These calculated values have been blurred a little, so none is exact

hafnium oxide in No. 14, silver interstitial migration, monoclinic, 1+ charge state / approximate DFT-r2SCAN / 3D migration barrier: 2.72 eV
zinc blende silicon carbide, silicon divacancy (V$_{Si}$–V$_{Si}$) / approximate DFT-HSE06 (remark: v_Si–v_Si(0) can rearrange into a lower defect; v_Si can rearrange into a lower defect) / E$_{bind}$ for (V$_{Si}$–V$_{Si}$)$^{0}$ formed from V$_{Si}^{0}$ + V$_{Si}^{0}$ (> 0 is attractive): 0.46 eV